Estimated by a model fitted to DFT

4H-SiC, complex of Co on the C sublattice and B occupying one Si site at nearest-neighbour separation by ML-predicted HSE06 -> energy gain upon B_Si(-1) + Co_C(0) → B_Si–Co_C(-1) 1.32 eV
α-CaF2, one Cl atom in place of a host F atom and F at an interstitial site side by side by ML-predicted HSE06 -> binding energy (positive if they attract) (between neutral defects) 1.49 eV